Machine-learning estimates, not calculations

When ThTe(110) on Ge(111) is calculated with ML-predicted r2SCAN+rVV10 (remark: this method failed a lab check: work of separation), the work of separation is 1.94 J/m². We ran ML-predicted r2SCAN+rVV10 on ScAlN₂(110) [wurtzite (10-10)] on monoclinic HfO₂(101̄) and found that its work of separation is 2.6 J/m². We ran ML-predicted r2SCAN+rVV10 on LaSn₃(100) on SrSn(001) and found that its work of separation is 1.19 J/m². When LiTl(110) on TaTe₄(100) is calculated with ML-predicted r2SCAN+rVV10, the work of separation is 0.82 J/m². We ran ML-predicted r2SCAN+rVV10 on Ni₃Sn₄(201̄) on α-W(100) and found that its work of separation is 3.95 J/m². We ran ML-predicted r2SCAN+rVV10 on GaSb(110) on RbDyS₂(101̄4) and found that its work of separation is 0.47 J/m². We ran ML-predicted r2SCAN+rVV10 on Ti₂GaC(0001) on rhombohedral Al₂O₃(011̄2) (remark: this method failed a lab check: work of separation) and found that its work of separation is 2.54 J/m². When Pt₂Si₃(0001) on MgSiAs₂(110) is calculated with ML-predicted r2SCAN+rVV10 (remark: this method failed a lab check: work of separation), the work of separation is 1.58 J/m². We ran ML-predicted r2SCAN+rVV10 on ThN(100) on Co₂B(211) and found that its work of separation is 3.34 J/m². We ran ML-predicted r2SCAN+rVV10 on Na₂Te(110) on FeAs₂(010) and found that its work of separation is 0.48 J/m². When Tm(0001) on VB(001) is calculated with ML-predicted r2SCAN+rVV10, the work of separation is 3.91 J/m². We ran ML-predicted r2SCAN+rVV10 on TaN(101̄0) [P6̄m2] on LiZn(110) and found that its work of separation is 1.9 J/m². When Ni₃Se₂(101̄1) on BaNbO₃(100) is calculated with ML-predicted r2SCAN+rVV10, the work of separation is 1.43 J/m². When the Al₂O₃(100) (β-gallia type)–Ba(110) interface is calculated with ML-predicted r2SCAN+rVV10 (remark: this method failed a lab check: a work of adhesion's change between two substrates), the work of separation is 0.48 J/m². We ran ML-predicted r2SCAN+rVV10 on ScRh₃(111) on Ba₄Sb₂O(101) (remark: this method failed a lab check: work of separation) and found that its work of separation is 1.6 J/m². We ran ML-predicted r2SCAN+rVV10 on Pd(110) on K₂PdCl₄(100) (remark: this method failed a lab check: work of separation) and found that its work of separation is 0.8 J/m². When P63/mmc Ru(10-10) on I-42d ZnCN2(110) is calculated with ML-predicted r2SCAN+rVV10 (remark: this method failed a lab check: work of separation), the work of separation is 1.35 J/m². We ran ML-predicted r2SCAN+rVV10 on NaYS₂(101̄4) on SrZnO₂(001) and found that its work of separation is 1.13 J/m². When Nb₅Te₄(110) on t-HfO₂(001) is calculated with ML-predicted r2SCAN+rVV10 (remark: this method failed a lab check: work of separation), the work of separation is 0.99 J/m². We ran ML-predicted r2SCAN+rVV10 on MgTiO₃(0001) on Ag₂BaS₂(0001) and found that its work of separation is 0.92 J/m². When ZnF₂(100) on Mg₂Si(110) is calculated with ML-predicted r2SCAN+rVV10, the work of separation is 1.71 J/m². We ran ML-predicted r2SCAN+rVV10 on ZnSe(100) on Ga₂AsP(001) [zincblende (100)] and found that its work of separation is 1.34 J/m². We ran ML-predicted r2SCAN+rVV10 on YbHg(100) on cubic BN(110) (remark: this method failed a lab check: work of separation) and found that its work of separation is 1.73 J/m². When Pbcn W2C(010) on R-3m SrCN2(11-20) is calculated with ML-predicted r2SCAN+rVV10 (remark: this method failed a lab check: work of separation), the work of separation is 1.6 J/m². When LaCu₂(0001) on ScAl₃N₄(010) [wurtzite (11-20)] is calculated with ML-predicted r2SCAN+rVV10 (remark: this method failed a lab check: work of separation), the work of separation is 1.63 J/m². We ran ML-predicted r2SCAN+rVV10 on Cr₂AlC(0001) on MnTe(0001) (remark: this method failed a lab check: work of separation) and found that its work of separation is 2.09 J/m². When Zr(0001) on CoO-ended PtCoO2(01−11) (delafossite structure) is calculated with ML-predicted r2SCAN+rVV10 (remark: this method has passed no lab check, and failed one on pairs that react), the work of separation is 4.97 J/m². When Pmc21 ScAlN2(100) [wurtzite (11-20)] on P-3m1 MgBe2N2(0001) is calculated with ML-predicted r2SCAN+rVV10, the work of separation is 1.89 J/m². When Fddd TiGe2(111) on P-3m1 Sm2O2Se(01-11) is calculated with ML-predicted r2SCAN+rVV10 (remark: this method failed a lab check: work of separation), the work of separation is 0.64 J/m². When P63/mmc Cd(10-10) on Cmcm VB(111) is calculated with ML-predicted r2SCAN+rVV10, the work of separation is 2.11 J/m². We ran ML-predicted r2SCAN+rVV10 on Fm-3m Co(111) on I4/mmm NbGa3(001) and found that its work of separation is 3.74 J/m². We ran ML-predicted r2SCAN+rVV10 on cubic NbN(100) on KI(100) (remark: this method failed a lab check: work of separation) and found that its work of separation is 0.36 J/m².